- GaInCr4N2 (P-6m2), neutral Vac_Ga, Ga-rich conditions: ML-r2SCAN meta-GGA E_f 1.52 eV
- In(101) on LiNbO3(11−20) (lithium niobate structure): ML-r2SCAN+rVV10 (remark: this method failed a lab check) work of separation W_sep 0.46 J/m²
- AlSb(001)/V3Si interface: ML-r2SCAN meta-GGA interfacial energy 1.25 J/m²
- CsRh6Te2 (P4/mmm): ML-r2SCAN+rVV10 ω_p 3.19 eV
- glassy B89Ti11 (ρ = 2.713 g/cm³): ML-r2SCAN+rVV10 (remark: a learned potential made the glass) Young's modulus 415 GPa
- P42/mnm Bi2MgO6(110) on top of I4/mmm Ba2ZnN2(110): ML-r2SCAN+rVV10 (remark: this method failed a lab check) work of separation W_sep 2.33 J/m²
- scheelite hafnium germanate(001): ML-r2SCAN meta-GGA valence band maximum below the vacuum level 7.89 eV
- Mg6MnO8 (Fm-3m): ML-r2SCAN meta-GGA predicted bandgap 3.25 eV